# Machine-learning estimates for materials that may not exist (not calculations)

We ran ML-r²SCAN on Co₅₅W₂₄B₂₁ metallic glass (at.%) (remark: a learned potential made the glass) and found that its formation energy is 0.1 eV/atom. When a-Hf₀.₇Al₀.₃O₁.₈₅/4H-SiC is calculated with ML-r2SCAN with hybrid band edges (remark: a learned potential made the glass; this method failed a lab check), the electron barrier is 1.0 eV. When Li2AcPuO6 (space group R-3) is calculated with ML-r²SCAN, the electronic permittivity is 4.6. We ran ML-r²SCAN on La₂VCa₆B (space group R-3m) and found that its plasma frequency is 1.6 eV. We ran ML-r2SCAN+rVV10 on a-Si₀.₆₆B₀.₂₅Al₀.₀₉O₀.₄₉₉N₀.₈₈₇ (remark: a learned potential made the glass) and found that its density is 2.7 g/cm³. We ran ML-r2SCAN+rVV10 on Sr(PF₆)₂ (space group P-4m2) and found that its hole mass is 10 m_e. When Hg₂AsBr (space group Pmma) is calculated with ML-r2SCAN+rVV10, the predicted band gap is 0.6 eV. When amorphous Zn59In34Ga7 oxide is calculated with ML-r2SCAN+rVV10 (remark: a learned potential made the glass), the density is 6.1 g/cm³. We ran an ML model of the study of a defect (r2SCAN, against HSE06's band edges) on a F interstitial defect in Be₃WN₄ (space group Pnma) (remark: further charges may be stable) and found that its defect's formation energy in mid-gap, under the growth that favours it is 4.0 eV. When TlLiInBi (space group P4/nmm) is calculated with ML-r²SCAN, the predicted band gap is 0.0 eV. When Hf₃Sb₂W₂S₅O₁₁ (space group P-1) (at a temperature of 300 K) is calculated with ML-r2SCAN+rVV10, the isotopically pure lattice thermal conductivity is 3 W/(m K). When P31c Si3N4(10-10) on R-3c LaAlO3(11-20), fit 2 is calculated with ML-r2SCAN+rVV10 with HSE06 band edges, the valence offset (film less substrate) is 2.0 eV.